At the ML-r²SCAN+rVV10 with HSE06 band edges level, P63/mmc Ti(10-10) on Pnma CaZrO3(100) (remark: this method failed a lab check) shows a Φ_Bn of 0.9 eV. According to ML-r²SCAN+rVV10 with HSE06 band edges, NdHg(110) [Pm-3m]/Ag5SbS4(010) [Cmc21] (remark: this method failed a lab check; 4f levels left out) has a Φ_Bn of 0.4 eV. According to ML-r²SCAN+rVV10 with HSE06 band edges, AlB2(10-11) [P6/mmm]/CeO2(110) [Fm-3m] (remark: this method failed a lab check) has a Φ_Bn of 0.8 eV. At the ML-r²SCAN+rVV10 with HSE06 band edges level, Ni3Si(100) [Pm-3m]/Sr4As2O(001) [I4/mmm] (remark: this method failed a lab check) shows a Φ_Bn of 0.2 eV. According to ML-r²SCAN+rVV10 with HSE06 band edges, NiGe(001) [Pnma]/GaP(110) [F-43m] (remark: this method failed a lab check) has a Φ_Bn of 1.4 eV. At the ML-r²SCAN+rVV10 with HSE06 band edges level, P-3m1 Sb2Te(0001) on F-43m BeSe(110) (remark: this method failed a lab check) shows a Φ_Bn of 1.4 eV. According to ML-r²SCAN+rVV10 with HSE06 band edges, Ca(111) [Fm-3m]/ZnS(110) [F-43m] (remark: this method failed a lab check) has a Φ_Bn of 1.0 eV. According to ML-r²SCAN+rVV10 with HSE06 band edges, PdCu3(111) [Pm-3m]/CaF2(110) [Fm-3m] (remark: this method failed a lab check) has a Φ_Bn of 4.3 eV.